compound, space group, functional, result
Li4Y3TmNi4Se12, No. 63, ML-r2SCAN+rVV10, hole effective mass mp* 1.14 m_0
Al7CrO12, No. 148, ML-r²SCAN, hole effective mass mp* 9.9 m_0
Co3Mn5O16, Cm, ML-r2SCAN+U, hole effective mass mp* 8.3 m_0
C11H10Sn2At2N2O, P-1, ML-r2SCAN+rVV10, hole effective mass mp* 2.95 m_0
C3H3AgN2, No. 61, ML-r2SCAN+rVV10, hole effective mass mp* 2.12 m_0
Gd6MnCl10, P-1, ML-r2SCAN+rVV10, hole effective mass mp* 3.8 m_0
K2NaSr2Bi2Br7, No. 148, ML-r2SCAN+rVV10, hole effective mass mp* 1.67 m_0
SrCuBiTe2S, No. 63, ML-r²SCAN, hole effective mass mp* 0.77 m_0
BaLaCuCoO5, P4mm, ML-r2SCAN+U, hole effective mass mp* 0.52 m_0
Ba3CaV2N6, No. 12, ML-r²SCAN, hole effective mass mp* 1.55 m_0
VAsO4F, No. 19, ML-r2SCAN+U, hole effective mass mp* 12.1 m_0
CsNbTeO6, P312, ML-r²SCAN, hole effective mass mp* 4.8 m_0
NiMn4O8, No. 2, ML-r2SCAN+U, hole effective mass mp* 2.28 m_0
LaCuV2O7Br, No. 123, ML-r²SCAN, hole effective mass mp* 1.92 m_0
CaPtO2, Pmmn, ML-r2SCAN+U, hole effective mass mp* 1.11 m_0
Cs5KF6, No. 12, ML-r²SCAN, hole effective mass mp* 3.5 m_0
Be2CdSeS2, Cmc21, ML-r2SCAN+rVV10, hole effective mass mp* 0.91 m_0
AgGeF3, Cmc21, ML-r²SCAN, hole effective mass mp* 3.02 m_0
CoNiO2, R-3m, ML-r2SCAN+U, hole effective mass mp* 2.24 m_0
Co2O(CO3), No. 44, ML-r²SCAN, hole effective mass mp* 6.1 m_0
BaBi2B4O10, No. 14, ML-r²SCAN, hole effective mass mp* 4.0 m_0
TlMnBr3, No. 62, ML-r2SCAN+U+rVV10, hole effective mass mp* 1.77 m_0
KRbMo2As2O10, Pm, ML-r²SCAN, hole effective mass mp* 5.3 m_0
SrSnS2, No. 166, "ML-HSE06 with spin-orbit coupling where it matters, averaged at 300 K", ⟨mh*⟩ (HSE06) 0.43 m_0
Sr5Ta6O20, No. 2, ML-r2SCAN+rVV10, hole effective mass mp* 4.6 m_0
PrBiO3, No. 15, ML-r²SCAN, hole effective mass mp* 5.7 m_0
Y3S5, Pnma, ML-r²SCAN, hole effective mass mp* 1.23 m_0
BaSn2Ca2O7, No. 62, ML-r²SCAN, hole effective mass mp* 3.01 m_0
SrUO2(TeO3)2, No. 2, ML-r²SCAN, hole effective mass mp* 3.9 m_0
LuTaO4, No. 15, ML-r2SCAN+U, hole effective mass mp* 2.27 m_0
SrMnCO5, No. 14, ML-r2SCAN+U, hole effective mass mp* 5.5 m_0
Na2SnBr4, No. 139, "ML-HSE06 with spin-orbit coupling where it matters, averaged at 300 K, over all directions", ⟨mh*⟩ (HSE06) 0.191 m_0